Machine-learning estimates, not calculations

We ran ML-predicted r2SCAN+rVV10 on HoTe (100) [Fm-3m]/MgH2 (110) [P42/mnm] (remark: this method failed a lab check: work of separation) and found that its work per unit area to separate the interface into two free surfaces is 0.75 J/m2.
We ran ML-predicted r2SCAN+rVV10 on Pd7Se4 (010) [P21212]/Ba2ZrS4 (110) [I4/mmm] (remark: this method failed a lab check: work of separation) and found that its work per unit area to separate the interface into two free surfaces is 1.17 J/m2.
We ran ML-predicted r2SCAN+rVV10 on Cu2ZnGeS4 (001) [I-42m]/ZnAl2Te4 (100) [I-4] and found that its work per unit area to separate the interface into two free surfaces is 0.28 J/m2.
We ran ML-predicted r2SCAN+rVV10 on WC (10-10) [P-6m2]/Ru2Si (010) [Pnma] and found that its work per unit area to separate the interface into two free surfaces is 4.86 J/m2.